Calculated results with some random noise added

At the approximate HSE06 level, Y-site Ge next to O-site N in cubic yttria [Ia-3] shows a binding energy for (Ge_Y–N_O)^{+} formed from Ge_Y^{+} + N_O^{0} (positive = bound) of 1.39 eV. At the approximate HSE06 level, Hf-site Lu next to Hf-site Ta in monoclinic hafnia [P21/c] shows a binding energy for (Lu_Hf–Ta_Hf)^{-} formed from Lu_Hf^{-} + Ta_Hf^{0} (positive = bound) of 0.09 eV.